## InₓGa₁₋ₓP (x = 0.9375)/In₀.₅Al₀.₅As₀.₂₅P₀.₇₅, (001) orientation, at the in-plane lattice constant of InP
ML-HSE06+SOC results
remark: this method failed a lab check
VBO (In₀.₉₃₇₅Ga₀.₀₆₂₅P − In₀.₅Al₀.₅As₀.₂₅P₀.₇₅): 0.02 eV

## In₀.₅₆₂₅Al₀.₄₃₇₅As₀.₄₃₇₅P₀.₅₆₂₅/InₓAl₁₋ₓP (x = 0.5625), (001) orientation, at the in-plane lattice constant of InP
ML-HSE06+SOC results
remark: this method failed a lab check
VBO (In₀.₅₆₂₅Al₀.₄₃₇₅As₀.₄₃₇₅P₀.₅₆₂₅ − In₀.₅₆₂₅Al₀.₄₃₇₅P): 0.12 eV

## In₀.₈₁₂₅Ga₀.₁₈₇₅As₀.₄₃₇₅P₀.₅₆₂₅/InₓGa₁₋ₓP (x = 0.6875), (001) orientation, at the in-plane lattice constant of In₀.₂₅Ga₀.₇₅As
ML-HSE06+SOC results
remark: this method failed a lab check
VBO (In₀.₈₁₂₅Ga₀.₁₈₇₅As₀.₄₃₇₅P₀.₅₆₂₅ − In₀.₆₈₇₅Ga₀.₃₁₂₅P): 0.31 eV

## Zn₀.₂₅Cd₀.₃₇₅Mg₀.₃₇₅S/InₓAl₁₋ₓAs (x = 0.8125), (001) orientation, at the in-plane lattice constant of AlAs₀.₈₁₂₅Sb₀.₁₈₇₅
ML-HSE06+SOC results
remark: this method failed a lab check
VBO (Zn₀.₂₅Cd₀.₃₇₅Mg₀.₃₇₅S − In₀.₈₁₂₅Al₀.₁₈₇₅As): -1.80 eV

## In₀.₁₂₅Al₀.₃₇₅Ga₀.₅P/Si, (001) orientation, at the in-plane lattice constant of AlAs₀.₃₁₂₅P₀.₆₈₇₅
ML-HSE06+SOC results
remark: this method failed a lab check
VBO (In₀.₁₂₅Al₀.₃₇₅Ga₀.₅P − Si): -0.41 eV

## In₀.₅₆₂₅Ga₀.₄₃₇₅As₀.₈₇₅P₀.₁₂₅/InₓGa₁₋ₓAs (x = 0.375), (001) orientation, at the in-plane lattice constant of AlAs₀.₂₅Sb₀.₇₅
ML-HSE06+SOC results
remark: this method failed a lab check
VBO (In₀.₅₆₂₅Ga₀.₄₃₇₅As₀.₈₇₅P₀.₁₂₅ − In₀.₃₇₅Ga₀.₆₂₅As): -0.09 eV

## Al0.9375Ga0.0625Sb/Hg0.4375Mg0.5625Te on GaSb(001)
ML-HSE06+SOC results
remark: this method failed a lab check
VBO (Al₀.₉₃₇₅Ga₀.₀₆₂₅Sb − Hg₀.₄₃₇₅Mg₀.₅₆₂₅Te): 0.35 eV

## In0.625Al0.375As0.75Sb0.25/In0.125Al0.875As0.625Sb0.375 on InP(001)
ML-HSE06+SOC results
remark: this method failed a lab check
VBO (In₀.₆₂₅Al₀.₃₇₅As₀.₇₅Sb₀.₂₅ − In₀.₁₂₅Al₀.₈₇₅As₀.₆₂₅Sb₀.₃₇₅): 0.23 eV

## Al0.25Ga0.75As0.375Sb0.625/Al0.375Ga0.625As0.625Sb0.375 on InP(001)
ML-HSE06+SOC results
remark: this method failed a lab check
VBO (Al₀.₂₅Ga₀.₇₅As₀.₃₇₅Sb₀.₆₂₅ − Al₀.₃₇₅Ga₀.₆₂₅As₀.₆₂₅Sb₀.₃₇₅): 0.24 eV

## AlP0.125Sb0.875/In0.5625Al0.4375P on InAs(110)
ML-HSE06+SOC results
remark: this method failed a lab check
VBO (AlP₀.₁₂₅Sb₀.₈₇₅ − In₀.₅₆₂₅Al₀.₄₃₇₅P): 0.51 eV

## InₓAl₁₋ₓP (x = 0.9375)/AlAs, (001) orientation, at the in-plane lattice constant of GaAs
ML-HSE06+SOC results
remark: this method failed a lab check
VBO (In₀.₉₃₇₅Al₀.₀₆₂₅P − AlAs): 0.19 eV

## InₓGa₁₋ₓP (x = 0.8125)/Hg₀.₁₂₅Cd₀.₈₇₅S₀.₆₈₇₅Se₀.₃₁₂₅, (001) orientation, at the in-plane lattice constant of InP
ML-HSE06+SOC results
remark: this method failed a lab check
VBO (In₀.₈₁₂₅Ga₀.₁₈₇₅P − Hg₀.₁₂₅Cd₀.₈₇₅S₀.₆₈₇₅Se₀.₃₁₂₅): 0.58 eV

## AlAs0.0625Sb0.9375/Al0.5625Ga0.4375Sb on In0.625Al0.375As(001)
ML-HSE06+SOC results
remark: this method failed a lab check
VBO (AlAs₀.₀₆₂₅Sb₀.₉₃₇₅ − Al₀.₅₆₂₅Ga₀.₄₃₇₅Sb): -0.26 eV

## ZnₓCd₁₋ₓSe (x = 0.8125)/AlP, (001) orientation, at the in-plane lattice constant of GaAs
ML-HSE06+SOC results
remark: this method failed a lab check
VBO (Zn₀.₈₁₂₅Cd₀.₁₈₇₅Se − AlP): -0.02 eV

## In₀.₆₂₅Al₀.₃₇₅As₀.₀₆₂₅P₀.₉₃₇₅/In₀.₄₃₇₅Al₀.₁₈₇₅Ga₀.₃₇₅As, (001) orientation, at the in-plane lattice constant of In₀.₃₇₅Al₀.₆₂₅As
ML-HSE06+SOC results
remark: this method failed a lab check
VBO (In₀.₆₂₅Al₀.₃₇₅As₀.₀₆₂₅P₀.₉₃₇₅ − In₀.₄₃₇₅Al₀.₁₈₇₅Ga₀.₃₇₅As): -0.45 eV

## InₓAl₁₋ₓAs (x = 0.75)/InₓAl₁₋ₓP (x = 0.875), (001) orientation, at the in-plane lattice constant of InP
ML-HSE06+SOC results
remark: this method failed a lab check
VBO (In₀.₇₅Al₀.₂₅As − In₀.₈₇₅Al₀.₁₂₅P): 0.42 eV

## Al0.8125Ga0.1875P/Al0.5625Ga0.4375As on GaAs(110)
ML-HSE06+SOC results
remark: this method failed a lab check
VBO (Al₀.₈₁₂₅Ga₀.₁₈₇₅P − Al₀.₅₆₂₅Ga₀.₄₃₇₅As): -0.50 eV

## In₀.₈₁₂₅Ga₀.₁₈₇₅As₀.₃₁₂₅P₀.₆₈₇₅/Al₀.₀₆₂₅Ga₀.₉₃₇₅As₀.₃₁₂₅Sb₀.₆₈₇₅, (110) orientation, at the in-plane lattice constant of InP
ML-HSE06+SOC results
remark: this method failed a lab check
VBO (In₀.₈₁₂₅Ga₀.₁₈₇₅As₀.₃₁₂₅P₀.₆₈₇₅ − Al₀.₀₆₂₅Ga₀.₉₃₇₅As₀.₃₁₂₅Sb₀.₆₈₇₅): -0.84 eV

## AlAs₀.₆₂₅P₀.₁₈₇₅Sb₀.₁₈₇₅/In₀.₀₆₂₅Al₀.₂₅Ga₀.₆₈₇₅As, (001) orientation, at the in-plane lattice constant of Si
ML-HSE06+SOC results
remark: this method failed a lab check
VBO (AlAs₀.₆₂₅P₀.₁₈₇₅Sb₀.₁₈₇₅ − In₀.₀₆₂₅Al₀.₂₅Ga₀.₆₈₇₅As): -0.13 eV

## Al₀.₈₇₅Ga₀.₁₂₅As₀.₀₆₂₅Sb₀.₉₃₇₅/GaSb, (110) orientation, at the in-plane lattice constant of GaSb
ML-HSE06+SOC results
remark: this method failed a lab check
VBO (Al₀.₈₇₅Ga₀.₁₂₅As₀.₀₆₂₅Sb₀.₉₃₇₅ − GaSb): -0.42 eV

## Ge/Al₀.₁₂₅Ga₀.₈₇₅As₀.₆₂₅Sb₀.₃₇₅, (001) orientation, at the in-plane lattice constant of GaP
ML-HSE06+SOC results
remark: this method failed a lab check
VBO (Ge − Al₀.₁₂₅Ga₀.₈₇₅As₀.₆₂₅Sb₀.₃₇₅): 0.13 eV

## InₓAl₁₋ₓN (x = 0.125)/GaN, (0001) orientation, at the in-plane lattice constant of Al₀.₀₆₂₅Ga₀.₉₃₇₅N
ML-HSE06+SOC results
remark: this method failed a lab check
VBO (In₀.₁₂₅Al₀.₈₇₅N − GaN): -0.46 eV

## GaP/GaAs₁₋ₓSbₓ (x = 0.25), (001) orientation, at the in-plane lattice constant of GaAs
ML-HSE06+SOC results
remark: this method failed a lab check
VBO (GaP − GaAs₀.₇₅Sb₀.₂₅): -0.67 eV

## Zn₀.₁₂₅Mg₀.₈₇₅S₀.₈₁₂₅Te₀.₁₈₇₅/AlAs, (001) orientation, at the in-plane lattice constant of GaAs
ML-HSE06+SOC results
remark: this method failed a lab check
VBO (Zn₀.₁₂₅Mg₀.₈₇₅S₀.₈₁₂₅Te₀.₁₈₇₅ − AlAs): -0.96 eV

## GaP/GaSb, (001) orientation, at the in-plane lattice constant of In₀.₉₆Ga₀.₀₄P
ML-HSE06+SOC results
remark: this method failed a lab check
VBO (GaP − GaSb): -0.90 eV

## In₀.₃₁₂₅Ga₀.₆₈₇₅As₀.₃₁₂₅Sb₀.₆₈₇₅/InAs₁₋ₓPₓ (x = 0.5), (001) orientation, at the in-plane lattice constant of In₀.₆₈₇₅Ga₀.₃₁₂₅As
ML-HSE06+SOC results
remark: this method failed a lab check
VBO (In₀.₃₁₂₅Ga₀.₆₈₇₅As₀.₃₁₂₅Sb₀.₆₈₇₅ − InAs₀.₅P₀.₅): 0.80 eV

## Zn0.5625Cd0.4375S0.125Se0.875/In0.125Al0.5625Ga0.3125As0.375Sb0.625 on InP(001)
ML-HSE06+SOC results
remark: this method failed a lab check
VBO (Zn₀.₅₆₂₅Cd₀.₄₃₇₅S₀.₁₂₅Se₀.₈₇₅ − In₀.₁₂₅Al₀.₅₆₂₅Ga₀.₃₁₂₅As₀.₃₇₅Sb₀.₆₂₅): -1.28 eV

## In0.375Ga0.625As/In0.5Al0.5As0.25P0.75 on InP(001)
ML-HSE06+SOC results
remark: this method failed a lab check
VBO (In₀.₃₇₅Ga₀.₆₂₅As − In₀.₅Al₀.₅As₀.₂₅P₀.₇₅): 0.50 eV

## Hg0.0625Mg0.9375S0.625Te0.375/Al0.9375Ga0.0625P on InP(001)
ML-HSE06+SOC results
remark: this method failed a lab check
VBO (Hg₀.₀₆₂₅Mg₀.₉₃₇₅S₀.₆₂₅Te₀.₃₇₅ − Al₀.₉₃₇₅Ga₀.₀₆₂₅P): -0.28 eV

## GaAs/AlₓGa₁₋ₓAs (x = 0.125), (001) orientation, at the in-plane lattice constant of InP
ML-HSE06+SOC results
remark: this method failed a lab check
VBO (GaAs − Al₀.₁₂₅Ga₀.₈₇₅As): 0.07 eV

## InₓGa₁₋ₓAs (x = 0.375)/InₓGa₁₋ₓP (x = 0.25), (110) orientation, at the in-plane lattice constant of GaAs
ML-HSE06+SOC results
remark: this method failed a lab check
VBO (In₀.₃₇₅Ga₀.₆₂₅As − In₀.₂₅Ga₀.₇₅P): 0.60 eV

## In0.375Al0.625P0.9375Sb0.0625/GaAs on Zn0.75Cd0.25Se(001)
ML-HSE06+SOC results
remark: this method failed a lab check
VBO (In₀.₃₇₅Al₀.₆₂₅P₀.₉₃₇₅Sb₀.₀₆₂₅ − GaAs): -0.56 eV